Machine-learning estimates, not calculations

Within estimated HSE, the Al-Al pair (Al_Si–Al_Si) in 4H-SiC is found to have an E_b for Fermi energy at the conduction band edge (positive = bound) of -0.52 eV.